Surrogate-model predictions

## cubic CaTe(100)/cubic NiO(100) stack
ML-r2SCAN+rVV10 results
work of separation (WoS): 0.7 J m⁻²

## cubic SrTiO$_{3}$(100)/tetragonal CdZnTe$_{2}$(001) [zincblende (100)] stack
ML-r2SCAN+rVV10 results
work of separation (WoS): 0.7 J m⁻²

## cubic NdCd(110)/cubic YPt$_{2}$(111) stack
ML-r2SCAN+rVV10 results
work of separation (WoS): 2.9 J m⁻²

## monoclinic MoO$_{2}$(010)/orthorhombic TiGe$_{2}$(010) stack
ML-r2SCAN+rVV10 results
work of separation (WoS): 2 J m⁻²

## tetragonal Ta$_{3}$B$_{2}$(110)/cubic BeSe(110) stack
ML-r2SCAN+rVV10 results
remark: this method failed a lab check: work of separation
work of separation (WoS): 1.9 J m⁻²

## orthorhombic BaGeO$_{3}$(001)/orthorhombic InGaN$_{2}$(110) [wurtzite (10-10)] stack
ML-r2SCAN+rVV10 results
work of separation (WoS): 1.5 J m⁻²

## Pnma ThS2(100) on Pbcn Rh2S3(100)
ML-r2SCAN+rVV10 results
work of separation (WoS): 0.7 J m⁻²

## tetragonal Ni$_{3}$P(110)/cubic Cs$_{2}$SnCl$_{6}$(111) stack
ML-r2SCAN+rVV10 results
remark: this method failed a lab check: work of separation
work of separation (WoS): 0.5 J m⁻²

## CuZn(110) on Mo2C(110) (ζ-Fe2N structure)
ML-r2SCAN+rVV10 results
remark: this method has passed no lab check, and failed one on pairs that react
interfacial cleavage energy: 3.2 J m⁻²

## I41md TaAs(001) on I-42m Ag2BaGeS4(001)
ML-r2SCAN+rVV10 results
remark: this method failed a lab check: work of separation
work of separation (WoS): 2.4 J m⁻²

## cubic Al(100)/tetragonal CdSnP$_{2}$(100) stack
ML-r2SCAN+rVV10 results
remark: this method failed a lab check: work of separation
work of separation (WoS): 1.2 J m⁻²

## C2/m Pt3Si(10-1) on Pm-3m Ca3PN(110)
ML-r2SCAN+rVV10 results
remark: this method failed a lab check: work of separation
work of separation (WoS): 1.8 J m⁻²